Rough figures, taken from calculations and perturbed at random

The Si_Hf substitutional defect in the first coordination shell of the C_O substitutional defect in HfO2 in Pca21 was studied in approximate HSE06, where its neutral-state association energy equals 1.63 eV.

The 1NN complex of the Si vacancy with substitutional C on the Si site in 4H-SiC was studied in approximate HSE06 (remark: C_Si–v_Si can rearrange into a lower defect; v_Si can rearrange into a lower defect), where its pair binding energy (C_Si(0) + v_Si(0) → C_Si–v_Si(0)) equals 0.61 eV.